{"formula": "CaMgO2", "sg": "P4/mmm", "xc": "ML-r²SCAN0", "ε_∞": 3.15}